Estimates for ideal, clean interfaces

WN(0001)/Li(100) / ML-predicted r²SCAN+rVV10 / work of interfacial separation 4.23 J m-2
Fm-3m LaH2(111) on R-3c NdAlO3(0001) / ML-predicted r²SCAN+rVV10 (remark: this method failed a lab check: work of separation) / work of interfacial separation 1.21 J m-2
As2Se3(010)/PbBrF(001) / ML-predicted r²SCAN+rVV10 / work of interfacial separation 0.24 J m-2
Th(111)/PbO(100) / ML-predicted r²SCAN+rVV10 (remark: this method failed a lab check: work of separation) / work of interfacial separation 0.76 J m-2